# ML estimates (not simulated directly)

ML-r2SCAN+U run on H₂Mn₂NaNiO₁₂P₃ (C2/c), at 300 K finished: isotopically pure lattice thermal conductivity = 2.45 W m-1 K-1
ML-r2SCAN run on Na₂O₄S (Fddd), at 300 K finished: isotopically pure lattice thermal conductivity = 1.85 W m-1 K-1
ML-r2SCAN run on Bi₂Ca₄I₂O₈Si (P1) finished: average LTC at 300 K excluding isotope scattering, from r2SCAN Boltzmann transport calculations = 0.97 W m-1 K-1
ML-r2SCAN run on Ba2N2S (C2/c), at 300 K finished: isotopically pure lattice thermal conductivity = 1.98 W m-1 K-1
ML-r2SCAN run on ordered FeSe₀.₅S₁.₅ (Pm), at 300 K finished: isotopically pure lattice thermal conductivity = 34 W m-1 K-1
ML-r2SCAN+U run on Bi₅GaGeO₂₁Si₅ (P1), at 300 K finished: isotopically pure lattice thermal conductivity = 1.69 W m-1 K-1
ML-r2SCAN run on Au₅Cu₂H₁₂K₁₅P₆Rb₄ (P6₃/mmc), at 300 K finished: isotopically pure lattice thermal conductivity = 0.57 W m-1 K-1
ML-r2SCAN+rVV10 run on Tm3ScS6 (R-3) finished: average LTC at 300 K excluding isotope scattering, from r2SCAN Boltzmann transport calculations = 5.4 W m-1 K-1
ML-r2SCAN+U run on Mn₄O₉Os₂ (P3̄c1), at 300 K finished: isotopically pure lattice thermal conductivity = 4.2 W m-1 K-1
ML-r2SCAN+rVV10 run on Co₃S₂Se₂V (Cmm2) finished: average LTC at 300 K excluding isotope scattering, from r2SCAN Boltzmann transport calculations = 6.3 W m-1 K-1
ML-r2SCAN+rVV10 run on Br₇Nb₃Se (P3m1), at 300 K finished: isotopically pure lattice thermal conductivity = 4.2 W m-1 K-1
ML-r2SCAN run on Li₃P (P6₃/mmc), at 300 K finished: isotopically pure lattice thermal conductivity = 3.6 W m-1 K-1
ML-r2SCAN+rVV10 run on BaInNaTe₂ (P3m1) finished: average LTC at 300 K excluding isotope scattering, from r2SCAN Boltzmann transport calculations = 1.22 W m-1 K-1
ML-r2SCAN run on LiO₇P₂Y (P4̄) finished: average LTC at 300 K excluding isotope scattering, from r2SCAN Boltzmann transport calculations = 4.2 W m-1 K-1
ML-r2SCAN run on MgH2 (P-1), at 300 K finished: isotopically pure lattice thermal conductivity = 12.7 W m-1 K-1
ML-r2SCAN+U+rVV10 run on O₄TeTi (P2₁/c), at 300 K finished: isotopically pure lattice thermal conductivity = 3.4 W m-1 K-1
ML-r2SCAN run on In₆MoO₁₂ (R3̄), at 300 K finished: isotopically pure lattice thermal conductivity = 2.32 W m-1 K-1
ML-r2SCAN run on Cs₂S₂ (P6̄2m), at 300 K finished: isotopically pure lattice thermal conductivity = 0.78 W m-1 K-1
ML-r2SCAN run on RaTa2Ga2PoPt2 (P21) finished: average LTC at 300 K excluding isotope scattering, from r2SCAN Boltzmann transport calculations = 2.66 W m-1 K-1
ML-r2SCAN+rVV10 run on InLiS₄Si (C2/c), at 300 K finished: isotopically pure lattice thermal conductivity = 3.22 W m-1 K-1
ML-r2SCAN run on HgO₄U (C2/c), temperature: 300 finished: average LTC at 300 K excluding isotope scattering, from r2SCAN Boltzmann transport calculations = 3.5 W m-1 K-1
ML-r2SCAN+rVV10 run on CsGeAsCl6 (P21) finished: average LTC at 300 K excluding isotope scattering, from r2SCAN Boltzmann transport calculations = 0.33 W m-1 K-1
ML-r2SCAN run on Li₃N₆Na₃O₂ (P4/mbm) finished: average LTC at 300 K excluding isotope scattering, from r2SCAN Boltzmann transport calculations = 1.72 W m-1 K-1
ML-r2SCAN run on MgO₆PuSr₂ (I4/m), at 300 K finished: isotopically pure lattice thermal conductivity = 2.64 W m-1 K-1
ML-r2SCAN run on KO₆Rb₃Te₂ (P3̄m1) finished: average LTC at 300 K excluding isotope scattering, from r2SCAN Boltzmann transport calculations = 0.87 W m-1 K-1
ML-r2SCAN+rVV10 run on CsHgSe₃Y (Cmcm), at 300 K finished: isotopically pure lattice thermal conductivity = 0.96 W m-1 K-1
ML-r2SCAN run on Bi₂LaO₁₂Te₂Y (P312), at 300 K finished: isotopically pure lattice thermal conductivity = 2.65 W m-1 K-1
ML-r2SCAN run on Cs2MnO2 (Ibam), at 300 K finished: isotopically pure lattice thermal conductivity = 1.11 W m-1 K-1
ML-r2SCAN+rVV10 run on C₁₇H₁₆O₄S₂ (C2/c) finished: average LTC at 300 K excluding isotope scattering, from r2SCAN Boltzmann transport calculations = 1.34 W m-1 K-1
ML-r2SCAN run on CuCa2O3 (Pnma) finished: average LTC at 300 K excluding isotope scattering, from r2SCAN Boltzmann transport calculations = 6.6 W m-1 K-1
ML-r2SCAN+U run on Co6Ta2Mo2O17 (R32), at 300 K finished: isotopically pure lattice thermal conductivity = 2.12 W m-1 K-1
ML-r2SCAN run on Ba₃O₁₂PbSn₄ (R3m), at 300 K finished: isotopically pure lattice thermal conductivity = 2.62 W m-1 K-1